Surrogate-model predictions

LaLuO₃ (100) (Pnma) grown on Al₂O₃ (100) (C2/m) / ML-predicted r²SCAN+rVV10 / work of separation 1.32 J/m²
F-43m NiMnSb(110) on Pm-3m CsBr(110) / ML-predicted r²SCAN+rVV10 (remark: this method failed a lab check: work of separation) / work of separation 0.64 J/m²
P-3m1 Ta2C(0001) on R-3c LaAlO3(0001) / ML-predicted r²SCAN+rVV10 (remark: this method failed a lab check: work of separation) / work of separation 1.25 J/m²
Cmcm BaPd(010) on P63/mmc Tm(0001) / ML-predicted r²SCAN+rVV10 / work of separation 1.43 J/m²